A machine-learned model estimated all of the following values to approximate the stated functional; they are not calculations or measurements. Some random noise has been added.

Note that the ML-estimated HSE06 pair binding strength (energy by which the neutral pair lies below its separate neutral constituents) for Bi occupying one O site directly beside the Pt interstitial in Al2O3 (C2/m) is 4.1 eV.
Question: For a pair of adjacent defects in InP comprising C at a site normally held by P and an interstitial Ru atom, what is the pairing energy (isolated neutral defects minus neutral pair, positive if bound) in ML-estimated HSE06? Answer: 2.2 eV.
The ML-estimated HSE06 data give the pairing energy (isolated neutral defects minus neutral pair, positive if bound) for the nearest-neighbour configuration of a single Sb atom replacing O and an interstitial Li atom in zircon, ZrSiO4 as 2.6 eV.
If ML-estimated HSE06 is used for one Ti atom in place of a host Hf atom and the As-on-O substitution side by side in HfO2 (P21/c) (remark: all defects neutral), the resulting binding energy is 1.0 eV.
For the B interstitial adjacent to substitutional Pd on the Cd site in zinc-blende CdTe, ML-estimated HSE06 gives the pair binding energy (neutral charge states, negative if unbound) as about 2.5 eV.
In ML-estimated HSE06, the binding energy (neutral pair relative to its separate neutral parts, positive if bound) associated with cubic BN containing Ba occupying one B site and a single C atom replacing N as nearest neighbours is about 1.6 eV.
For the binding energy (separated minus paired, all defects neutral) for the first-neighbour pair formed by Te at a site normally held by Se and Cl occupying one Se site in monolayer MoSe2, the ML-estimated HSE06 value is 0.2 eV.
Question: For monolayer WS2 with Na on the W sublattice sitting right next to an extra Al atom on the monolayer, what is the binding energy (energy released when two neutral defects form a neutral pair) in ML-estimated HSE06? Answer: 2.3 eV.
The ML-estimated HSE06 prediction for the neutral-pair binding energy (positive when the pair is more stable than its separate neutral parts) of monoclinic ZrO2 with F on the O sublattice sitting right next to substitutional F on the O site is 0.31 eV.
The value we adopt for the ML-estimated HSE06 binding energy (neutral pair relative to its separate neutral parts, positive if bound) of the 1NN complex of an interstitial Ni atom with a single Hf vacancy in HfSiO4 (I41/amd) is about 10.5 eV.
According to ML-estimated HSE06, the pair binding energy (neutral charge states, negative if unbound) for the first-neighbour pair formed by the Sb_Ga substitutional defect and P occupying one Ga site in GaAs (F-43m) equals 0.80 eV.
